Surrogate-model predictions

## CuAu-I ordered InGaAs2 (P-4m2), nearest-neighbour configuration of the Li_i defect and the Ta_In substitutional defect, an ordered alloy
ML-predicted HSE06 results
binding energy (positive if they attract) (Ta_In(+1) + Li_i(+1) → Ta_In–Li_i(+2)): -0.25 eV

## HfO2 (P21/c), In interstitial in the +1 charge state, monoclinic
ML-predicted r2SCAN results
energy barrier for diffusion (excluding formation): 2.2 eV

## Si-I, beryllium atom at an interstitial site paired with a nitrogen interstitial
ML-predicted HSE06 results
remark: shallow levels aren't counted
transition level for +1/-1 relative to the VBM: 1.03 eV

## β-Ga2O3, Be on the Ga sublattice directly beside the N_i defect
ML-estimated HSE06 results
binding energy for Be_Ga(-1) + N_i(+1) → Be_Ga–N_i(0): 1.22 eV

## wurtzite AlN, Be on Al's site next to Si on N's site
ML-estimated HSE06 results
binding energy (positive if they attract) (Be_Al(-1) + Si_N(+2) → Be_Al–Si_N(+1)): 2.42 eV

## 4H-SiC, S on Si's site next to Sc on C's site
ML-HSE06 results
binding energy (Fermi level at the conduction band's bottom): 1.66 eV

## α-Al2O3, As on Al's site next to Mg on Al's site
estimated HSE06 results
remark: shallow levels aren't counted
charge transition level (-1/-3) below the conduction band minimum: 1.72 eV

## HfZrO4 (Pc), Mg on Hf's site next to a vacancy of Hf, an ordered alloy
ML-predicted HSE06 results
remark: shallow levels aren't counted
position of the -4/-6 level above the VBM: 2.4 eV

## 2H-WSe2, complex of barium at a tungsten site and substitutional niobium on the tungsten sublattice
estimated HSE06 results
remark: shallow levels aren't counted
transition level below conduction band (+1/0): 1.34 eV

## hexagonal La2O3, nearest-neighbor pair of chlorine replacing an oxygen atom and beryllium replacing a lanthanum atom
surrogate HSE06 results
remark: shallow levels aren't counted
location of ε(+4/+2) above the valence band edge: 0.65 eV

## MgO (Fm-3m), Na atom at an interstitial site in charge state +1, rock-salt
ML-estimated r2SCAN results
migration barrier: 1.18 eV

## α-quartz SiO2, Lu_Si-S_O complex
surrogate HSE06 results
binding energy with pair and constituents neutral: 1.98 eV

## rhombohedral perovskite LaAlO3, Y_Al substitution beside a Mg atom occupying an Al site
ML-HSE06 results
binding energy (positive if they attract) (Mg_Al(-1) + Y_Al(0) → Mg_Al–Y_Al(-1)): 0.04 eV

## β-Si3N4 (P63/m), nearest-neighbour configuration of Ti occupying one Si site and the Zr-on-Si substitution
ML-HSE06 results
energy lowering upon pairing, Ti_Si(-1) + Zr_Si(0) → Ti_Si–Zr_Si(-1): 0.21 eV

## bixbyite Y2O3, Co in interstitial configuration with charge 0
ML-HSE06 results
rate-limiting migration barrier: 0.8 eV

## TiO2 (I41/amd), -6 state of Be_Ti bound to a nearest-neighbour Ti vacancy, anatase
ML-estimated r2SCAN results
long-range migration barrier: 1.89 eV

## AlAs, N on interstitial sites carrying total charge -3, zinc-blende
ML-estimated r2SCAN results
energy barrier for diffusion (excluding formation): 1.6 eV

## In2O3, interstitial Ti with charge +2, bixbyite
ML-HSE06 results
hopping barrier for long-range diffusion: 1.57 eV

## zinc-blende GaAs, Se on the As sublattice and substitutional C on the Ga site on neighbouring sites
ML-HSE06 results
complex binding energy, C_Ga(-1) + Se_As(+1) → C_Ga–Se_As(0): 1.03 eV

## hexagonal GaN, single Zn atom replacing Ga immediately neighbouring Nb at a site normally held by Ga
ML-estimated HSE06 results
neutral binding energy: 3.01 eV

## bulk hexagonal BN, Ge_B-Na_B pair
surrogate HSE06 results
pair binding energy (Ge_B(+1) + Na_B(0) → Ge_B–Na_B(+1)): 1.04 eV

## crystalline InGaZnO4, with Ga and Zn ordered in rows, Sr-on-In substitution adjacent to Ge occupying one Zn site
surrogate HSE06 results
energy gain upon Ge_Zn(+2) + Sr_In(-1) → Ge_Zn–Sr_In(+1): 0.66 eV

## zinc-blende SiGe (F-43m), Pd in place of one Ge atom next to an O interstitial, an ordered alloy
estimated HSE06 results
equilibrium binding energy at the conduction band's bottom: 0.44 eV

## orthorhombic Si2N2O, substitutional B on the Si site paired with P occupying one N site at nearest-neighbour distance
ML-HSE06 results
E_B (neutral): 2.04 eV

## BeO (P63mc), Ge on interstitial sites, q = +4, wurtzite
ML-predicted HSE06 results
migration barrier: 2.71 eV

## tetragonal ZrO2, diffusing W interstitials [+6]
ML-estimated HSE06 results
hopping barrier for long-range diffusion: 3.13 eV

## cubic CdTe, nearest-neighbour pair of the F-on-Te substitution and the F-on-Te substitution
ML-estimated HSE06 results
remark: shallow levels aren't counted
transition level above valence band (+2/0): 1.15 eV

## zinc-blende GaSb, extra, interstitial Co atom beside a Cd_Ga substitution
estimated HSE06 results
binding energy (positive if they attract) (between neutral defects): 1.11 eV